Surrogate-model predictions

* CuAu-I ordered InGaAs2 [P-4m2], P on In's site next to Re on Ga's site, an ordered alloy: estimated HSE Eb for (P_{In}–Re_{Ga})•• formed from P_{In}•• + Re_{Ga}× (> 0 is attractive) 0.15 eV
* 4H-SiC [P63mc], N on Si's site next to Sn on Si's site: ML-estimated HSE (remark: shallow levels aren't counted) (0/1-) defect level above the top of the valence band 2.5 eV
* 2H-WS2, rhenium on the tungsten site complexed with gallium on the tungsten site (Re_{W}–Ga_{W}): ML-predicted HSE (remark: shallow levels aren't counted) (1-/2-) defect level above the top of the valence band 0.67 eV
* wurtzite ZnO, selenium on the oxygen site complexed with gallium on the zinc site (Se_{O}–Ga_{Zn}): estimated HSE Eb for (Ga_{Zn}–Se_{O})• formed from Ga_{Zn}• + Se_{O}× (> 0 is attractive) -0.05 eV
* monoclinic HfO2 [P21/c], interstitial Cu next to interstitial K: ML-predicted HSE (remark: shallow levels aren't counted) (2+/0) defect level above the top of the valence band 4.53 eV
* Ga2O3 [C2/m], Cr migration by the interstitial mechanism, β-phase, charge 0: estimated r²SCAN migration barrier 0.35 eV
* Al2O3 [C2/m], C migration by the interstitial mechanism, θ-phase, charge +4: estimated r²SCAN migration barrier 1.67 eV
* wurtzite GaN, migration of the Ni_{Ga}–V_{Ga} pair, -4 charge state: surrogate HSE migration barrier 2.09 eV
* quartz (SiO2) [P3_221], copper at an interstitial site complexed with germanium on the silicon site (Cu_{i}–Ge_{Si}): ML-HSE Eb for Fermi energy at the conduction band edge (> 0 is attractive) 1.17 eV
* m-ZrO2, lutetium on the zirconium site complexed with hafnium on the zirconium site (Lu_{Zr}–Hf_{Zr}): estimated HSE Eb for (Hf_{Zr}–Lu_{Zr})• formed from Hf_{Zr}× + Lu_{Zr}• (> 0 is attractive) 0 eV
* C [Fd-3m], sodium at an interstitial site complexed with a substitutional phosphorus dopant (Na_{i}–P_{C}): estimated HSE Eb for neutral defects (> 0 is attractive) 1.39 eV
* zircon (ZrSiO4), yttrium on the silicon site complexed with gallium on the oxygen site (Y_{Si}–Ga_{O}): ML-HSE Eb for (Ga_{O}–Y_{Si})•• formed from Ga_{O}••• + Y_{Si}′ (> 0 is attractive) 2.59 eV
* cubic Y2O3, copper at an interstitial site complexed with silicon on the yttrium site (Cu_{i}–Si_{Y}): surrogate HSE (remark: shallow levels aren't counted) (2+/0) defect level above the top of the valence band 4.15 eV
* bixbyite In2O3 [Ia-3], sulfur on the oxygen site complexed with silver on the indium site (S_{O}–Ag_{In}): ML-predicted HSE Eb for (Ag_{In}–S_{O})•• formed from Ag_{In}× + S_{O}•• (> 0 is attractive) 3.19 eV
* diamond cubic Si [Fd-3m], lithium at an interstitial site complexed with a substitutional palladium dopant (Li_{i}–Pd_{Si}): ML-predicted HSE (remark: shallow levels aren't counted) (1+/0) defect level above the top of the valence band 0.49 eV
* alpha-quartz GeO2 [P3_121], nickel at an interstitial site complexed with phosphorus on the germanium site (Ni_{i}–P_{Ge}): ML-estimated HSE Eb for (P_{Ge}–Ni_{i})′ formed from P_{Ge}′ + Ni_{i}× (> 0 is attractive) 1.11 eV
* HfZrO4 [Pc], Ag on Zr's site next to Na on Hf's site, an ordered alloy: estimated HSE (remark: shallow levels aren't counted) (0/1-) defect level above the top of the valence band 0.92 eV
* zinc-blende ZnS, migration of the Re_{Zn}–V_{Zn} pair, -2 charge state: ML-r²SCAN migration barrier 1.77 eV
* wurtzite AlN [P6_3mc], sodium on the aluminum site complexed with boron on the aluminum site (Na_{Al}–B_{Al}): surrogate HSE (remark: shallow levels aren't counted) (2+/1+) defect level above the top of the valence band 0.13 eV
* zinc-blende GaAs [F-43m], lithium at an interstitial site complexed with selenium on the arsenic site (Li_{i}–Se_{As}): ML-predicted HSE Eb for (Se_{As}–Li_{i})•• formed from Se_{As}• + Li_{i}• (> 0 is attractive) -0.42 eV
* h-BN [P63/mmc], Sc on B's site next to a vacancy of B: ML-predicted HSE (remark: shallow levels aren't counted) (1+/0) defect level above the top of the valence band 1.06 eV
* sinoite (Si2N2O), silicon vacancy complexed with iron on the silicon site (V_{Si}–Fe_{Si}): ML-HSE (remark: shallow levels aren't counted) (1-/2-) defect level above the top of the valence band 3.2 eV